Sr2Sc9Zn2N (Pmmm), neutral Zn vacancy, Zn-rich by ML-r²SCAN => E_f (unrelaxed) 2.4 eV
triclinic Bi2Te6O21 (P-1), neutral vacant tellurium site, Te-rich limit by ML-r²SCAN => E_f (unrelaxed) 14 eV
Sc2CoFe (P4/mmm), neutral Co vacancy, Co-rich by ML-r²SCAN => E_f (unrelaxed) 1.1 eV
tetragonal Cr3InN (P-4m2), neutral vacant nitrogen site, N-rich limit by ML-r²SCAN => E_f (unrelaxed) 2.7 eV
AgMg2GaTe4 (I-42m), neutral Mg vacancy, Mg-rich by ML-r2SCAN+rVV10 => E_f (unrelaxed) 4.0 eV
orthorhombic PrIrIn4 (Cmcm), neutral vacant iridium site, Ir-rich limit by ML-r²SCAN => E_f (unrelaxed) 1.6 eV
orthorhombic U2BaZn4Si4 (Immm), neutral vacant silicon site, Si-rich limit by ML-r²SCAN => E_f (unrelaxed) 2.1 eV
YP (F-43m), neutral Y vacancy, Y-rich by ML-r²SCAN => E_f (unrelaxed) 8 eV
hexagonal In6CoGa2 (P-62m), neutral vacant gallium site, Ga-rich limit by ML-r²SCAN => E_f (unrelaxed) 0.5 eV
tetragonal Li2B4O7 (lithium tetraborate) (I41cd), neutral vacant boron site, B-rich limit by ML-r²SCAN => E_f (unrelaxed) 11 eV
tetragonal Zr4Ga4Si7 (I4/mmm), neutral vacant gallium site, Ga-rich limit by ML-r²SCAN => E_f (unrelaxed) 0.9 eV
CaCu(CO3)F2 (Pbcm), neutral Cu vacancy, Cu-rich by ML-r²SCAN => E_f (unrelaxed) 4.6 eV
tetragonal HoIr2Si2 (I4/mmm), neutral vacant silicon site, Si-rich limit by ML-r²SCAN => E_f (unrelaxed) 3.7 eV
cubic Fe3RhN (Pm-3m), neutral vacant iron site, Fe-rich limit by ML-r²SCAN => E_f (unrelaxed) 1.4 eV
CoRuSe4 (P21/c), neutral Ru vacancy, Ru-rich by ML-r²SCAN => E_f (unrelaxed) 1.6 eV
orthorhombic Zn2Ta2O7 (Fdd2), neutral vacant tantalum site, Ta-rich limit by ML-r²SCAN => E_f (unrelaxed) 20 eV
hexagonal Nb3Te4 (P63/m), neutral vacant niobium site, Nb-rich limit by ML-r²SCAN => E_f (unrelaxed) 1.7 eV
Y3Al (Pm-3m), neutral Y vacancy, Y-rich by ML-r²SCAN => E_f (unrelaxed) 1.6 eV
K3Hg(NO2)4(NO3) (Pnma), neutral Hg vacancy, Hg-rich by ML-r²SCAN => E_f (unrelaxed) 2.5 eV
trigonal NaNb24C12O8 (P-3m1), neutral vacant sodium site, Na-rich limit by ML-r²SCAN => E_f (unrelaxed) 1.3 eV
rhombohedral Hf2TiNbN4 (R-3m), neutral vacant nitrogen site, N-rich limit by ML-r²SCAN => E_f (unrelaxed) 2.7 eV
trigonal CaCoSbO5 (P3121), neutral vacant cobalt site, Co-rich limit by ML-r²SCAN => E_f (unrelaxed) 7 eV
tetragonal Zr3SnO8 (P43212), neutral vacant zirconium site, Zr-rich limit by ML-r²SCAN => E_f (unrelaxed) 19 eV
monoclinic C20H12VN2O4 (C2/c), neutral vacant nitrogen site, N-rich limit by ML-r2SCAN+rVV10 => E_f (unrelaxed) 6 eV